These calculated values have been blurred a little, so none is exact

crystal, symmetry, case, functional, result
monoclinic HfO2, -, one Si atom in place of a host Hf atom next to substitutional C on the O site, approximate HSE06, binding energy (positive if they attract) (C_O(-2) + Si_Hf(0) → C_O–Si_Hf(-2)) 0.95 eV
wurtzite GaN, P63mc, S on N's site next to Si on Ga's site, approximate HSE06, equilibrium binding energy at mid-gap -1.07 eV